Tb$_{10}$Np$_{5}$Te$_{14}$Se$_{7}$ (space group P1, #1) was studied in ML-r²SCAN, where its 44 component of the elastic stiffness tensor in Voigt notation equals 33.7 GPa.

Within ML-r²SCAN, Zr$_{5}$Fe$_{4}$ (space group C2/m, #12) is found to have a 44 component of the elastic stiffness tensor in Voigt notation of 28.9 GPa.

Ca$_{2}$Cr$_{4}$Ga$_{3}$Sb (space group Cm, #8) was studied in ML-r²SCAN, where its 44 component of the elastic stiffness tensor in Voigt notation equals 48.5 GPa.

Within ML-r²SCAN, ZrRhPd$_{2}$ (space group Cmcm, #63) is found to have a 44 component of the elastic stiffness tensor in Voigt notation of 89.6 GPa.

NbCoMgGa (space group F$\bar{4}$3m, #216) was studied in ML-r²SCAN, where its 44 component of the elastic stiffness tensor in Voigt notation equals 99.6 GPa.

RhW$_{6}$Fe$_{5}$ (space group Immm, #71) was studied in ML-r²SCAN, where its 44 component of the elastic stiffness tensor in Voigt notation equals 121.4 GPa.

ScNi$_{3}$B$_{2}$ (space group Imma, #74) was studied in ML-r²SCAN, where its 44 component of the elastic stiffness tensor in Voigt notation equals 122.3 GPa.

Within ML-r²SCAN, Mg$_{8}$BPt$_{2}$Au$_{2}$ (space group Fd$\bar{3}$m, #227) is found to have a 44 component of the elastic stiffness tensor in Voigt notation of 37.1 GPa.

WAg3Au4 (space group P-62m) was studied in ML-r²SCAN, where its 44 component of the elastic stiffness tensor in Voigt notation equals 35.5 GPa.

Within ML-r²SCAN, Sr$_{2}$Ta$_{2}$O$_{7}$ (space group Cmcm, #63) is found to have a 44 component of the elastic stiffness tensor in Voigt notation of 55.1 GPa.

Hg6TiSnS8 (space group F-43m) was studied in ML-r²SCAN, where its 44 component of the elastic stiffness tensor in Voigt notation equals 9.1 GPa.

Sr$_{4}$Nb$_{3}$TiO$_{12}$ (space group Pm, #6) was studied in ML-r2SCAN+U, where its 44 component of the elastic stiffness tensor in Voigt notation equals 83.5 GPa.

La3MnAl3In2 (space group P-62m) was studied in ML-r²SCAN, where its 44 component of the elastic stiffness tensor in Voigt notation equals 57.2 GPa.

Within ML-r2SCAN+U and HSE06, Ba$_{8}$Al$_{3}$Fe$_{9}$O$_{26}$ (space group P3$_{1}$, #144) is found to have a 44 component of the elastic stiffness tensor in Voigt notation of 41.1 GPa.

Within ML-r2SCAN+rVV10, BiInTeS$_{2}$ (space group P2$_{1}$/m, #11) is found to have a 44 component of the elastic stiffness tensor in Voigt notation of 18.0 GPa.

Within ML-r²SCAN, CsRb$_{2}$GdF$_{6}$ (space group C2/m, #12) is found to have a 44 component of the elastic stiffness tensor in Voigt notation of 9.7 GPa.

Within ML-r²SCAN, Ca2Rh4AlSi3 (space group P-4m2) is found to have a 44 component of the elastic stiffness tensor in Voigt notation of 50.4 GPa.

Within ML-r²SCAN, Ca$_{13}$Ir$_{2}$ (space group C2/m, #12) is found to have a 44 component of the elastic stiffness tensor in Voigt notation of 14.2 GPa.

Ir$_{2}$In (space group P6$_{3}$/mmc, #194) was studied in ML-r²SCAN, where its 44 component of the elastic stiffness tensor in Voigt notation equals 72.1 GPa.

Nb$_{3}$Mn$_{8}$Ni (space group P3m1, #156) was studied in ML-r²SCAN, where its 44 component of the elastic stiffness tensor in Voigt notation equals 74.1 GPa.

Within ML-r²SCAN, Mn2Co3Zn (space group P2/m) is found to have a 44 component of the elastic stiffness tensor in Voigt notation of 111.0 GPa.

Ca3InNi2Au5 (space group I4/mmm) was studied in ML-r²SCAN, where its 44 component of the elastic stiffness tensor in Voigt notation equals 26.7 GPa.

Sc5ZrN6 (space group C2/m) was studied in ML-r²SCAN, where its 44 component of the elastic stiffness tensor in Voigt notation equals 173.6 GPa.

Within ML-r²SCAN, Sc$_{2}$PdGa (space group P4/mmm, #123) is found to have a 44 component of the elastic stiffness tensor in Voigt notation of 58.4 GPa.

ThMn$_{2}$Sn$_{2}$ (space group I4/mmm, #139) was studied in ML-r²SCAN, where its 44 component of the elastic stiffness tensor in Voigt notation equals 40.9 GPa.

Ba$_{3}$SrY$_{2}$Sb$_{2}$O$_{12}$ (space group R3, #146) was studied in ML-r²SCAN, where its 44 component of the elastic stiffness tensor in Voigt notation equals 69.3 GPa.

Within ML-r²SCAN, Sr3CaIrO6 (space group R-3c) is found to have a 44 component of the elastic stiffness tensor in Voigt notation of 60.2 GPa.

Within ML-r²SCAN, CsV5Se4S4 (space group Cm) is found to have a 44 component of the elastic stiffness tensor in Voigt notation of 38.0 GPa.

SrCu$_{2}$SbN (space group Cmcm, #63) was studied in ML-r²SCAN, where its 44 component of the elastic stiffness tensor in Voigt notation equals 39.4 GPa.

Within ML-r2SCAN+rVV10, C$_{9}$H$_{11}$Cl$_{3}$O$_{2}$ (space group Cc, #9) is found to have a 44 component of the elastic stiffness tensor in Voigt notation of 5.5 GPa.

Nd$_{2}$Ti$_{3}$GeSe$_{10}$O$_{4}$ (space group P$\bar{1}$, #2) was studied in ML-r²SCAN, where its 44 component of the elastic stiffness tensor in Voigt notation equals 19.2 GPa.

Within ML-r2SCAN+U, LaFeF$_{6}$ (space group P2$_{1}$, #4) is found to have a 44 component of the elastic stiffness tensor in Voigt notation of 27.9 GPa.